Estimates, from a fitted model

For each compound: ML-estimated energy gap [eV]; ML-estimated average atomic volume [Å³]
Ti2.97Ge0.03O5 = 0.39, 10.73
Mn0.7Zn0.3GeN2 = 2.64, 12.01
Ba0.4Ca0.6CO3 = 6.53, 13.01
AgPPbS4 = 2.25, 22.6
RbMn0.7Ru0.3Bi = 0.22, 32.6
O11Rb2S2Ti2 = 3.18, 14.40
Na3K3W2O6F6 = 4.78, 15.36
Ni2PdO4 = 1.78, 10.28
Cd2GaAgSe4 (Pmn21) = 1.48, 26.2
Ag3Dy2Te5Tl (Cmcm) = 0.96, 29.2
Hg0.1Cd0.9Ag2GeSe4 (I-42m) = 1.24, 25.8
MgCoSnO4 (Imma) = 2.90, 11.29
Bi4O21RuSr3Ta4 = 2.75, 13.67
CeRu2S6 = 0.66, 17.88
Zn2Co3H29N7Br7O7 (P-1) = 3.26, 11.48
Cr3Se8 = 0.53, 20.7
MgZr0.06Ti0.94O3 = 3.99, 10.23
AgInO8S2 = 4.17, 12.99
Ba3Br2In10Se17 = 2.05, 29.2
AlO = 3.61, 12.22
BaCe2Ni2P20Sn12 = 0.46, 21.6
LaLiS3 = 2.31, 21.0
NbRb1.2Cs1.8Te3 = 1.33, 43.6
ordered CuTe0.5S1.5 = 1.32, 19.85